Surrogate-model predictions

- 3C-SiC [#216], vacancy-assisted diffusion of substitutional Sr on C sites, -4 charge state: ML-predicted DFT-HSE06 migration barrier 4.72 eV
- ZnTe, vacancy-assisted diffusion of substitutional Sn on Zn sites, neutral: ML-estimated DFT-r2SCAN migration barrier 1.59 eV
- Al2O3 [R-3c], Sb migration by the interstitial mechanism, corundum, charge +3: ML-estimated DFT-r2SCAN migration barrier 3 eV
- GaN, W_i migration, +4 charge state: ML-estimated DFT-r2SCAN migration barrier 1.54 eV
- GaP, vacancy-assisted diffusion of substitutional F on P sites, +3 charge state: ML-estimated DFT-HSE06 migration barrier 2.58 eV
- ZrO2 [P42/nmc], C migration by the vacancy mechanism, tetragonal, on O's site, paired with a vacancy of O, charge -2: estimated DFT-r2SCAN migration barrier 2.67 eV
- rutile GeO2 [#136], vacancy-assisted diffusion of substitutional Fe on Ge sites, -5 charge state: ML-predicted DFT-r2SCAN migration barrier 2.47 eV
- Si, vacancy-assisted diffusion of substitutional Ga on Si sites, -2 charge state: ML-predicted DFT-r2SCAN migration barrier 1.18 eV
- zircon-type ZrSiO4 [#141], vacancy-assisted diffusion of substitutional I on O sites, +1 charge state: surrogate DFT-r2SCAN migration barrier 3.89 eV
- α-quartz SiO2 [#154], B_i migration, +1 charge state: ML-predicted DFT-r2SCAN migration barrier 1.47 eV
- β-Ga2O3 [#12], vacancy-assisted diffusion of substitutional Mo on Ga sites, -3 charge state: estimated DFT-r2SCAN migration barrier 2.47 eV
- rock salt TiC [#225], vacancy-assisted diffusion of substitutional Re on Ti sites: surrogate DFT-r2SCAN migration barrier 5.22 eV
- bulk 2H-WS2 [#194], Sn_i migration, +2 charge state: surrogate DFT-r2SCAN migration barrier 1.5 eV
- In2O3 [Ia-3], Ag migration by the vacancy mechanism, bixbyite, on In's site, paired with a vacancy of In, charge -4: ML-DFT-HSE06 migration barrier 1.92 eV
- fluorite-type CaF2 [#225], vacancy-assisted diffusion of substitutional Nb on Ca sites, +1 charge state: ML-predicted DFT-r2SCAN migration barrier 3.08 eV
- garnet Y3Al5O12 [#230], Cr_i migration, +3 charge state: surrogate DFT-r2SCAN migration barrier 1.08 eV